Surrogate-model predictions

- Cu2CdSiTe4(001)/Li3NbO4(100) stack: estimated r²SCAN+rVV10 interface separation energy 0.47 J/m2
- P-421c Pd4S(001) on R-3m Bi2Te2S(0001): estimated r²SCAN+rVV10 (remark: this method failed a lab check: work of separation) interface separation energy 1.45 J/m2
- Be(0001)/B-terminated YB2(0001) interface: estimated r²SCAN+rVV10 (remark: this method has passed no lab check, and failed one on pairs that react) work of interfacial separation per unit area 4.35 J/m2
- Nb3Si(100)/ZnP2(001) stack: estimated r²SCAN+rVV10 (remark: this method failed a lab check: work of separation) interface separation energy 2.58 J/m2
- Ta2C(01-11)/Cu2ZnSiS4(010) stack: estimated r²SCAN+rVV10 (remark: this method failed a lab check: work of separation) interface separation energy 1.57 J/m2
- NbSi2(0001)/Pt3Si(11-1) stack: estimated r²SCAN+rVV10 interface separation energy 3.94 J/m2
- Ni3Se2(01-12)/PtS(101) stack: estimated r²SCAN+rVV10 (remark: this method failed a lab check: work of separation) interface separation energy 1.16 J/m2
- Pm-3m ZrIr3(111) on Pm-3m ZrRh3(110): estimated r²SCAN+rVV10 interface separation energy 4.4 J/m2
- TiAl3(001)/CsPbCl3(100) stack: estimated r²SCAN+rVV10 (remark: this method failed a lab check: work of separation) interface separation energy 1.23 J/m2
- Zr2Ni(101)/TaRuSb(110) stack: estimated r²SCAN+rVV10 (remark: this method failed a lab check: work of separation) interface separation energy 3.54 J/m2
- Ti2InN(0001)/Ga2Te5(100) stack: estimated r²SCAN+rVV10 (remark: this method failed a lab check: work of separation) interface separation energy 2.71 J/m2
- Ta2AlC(0001)/TaNi2(112) stack: estimated r²SCAN+rVV10 interface separation energy 5.26 J/m2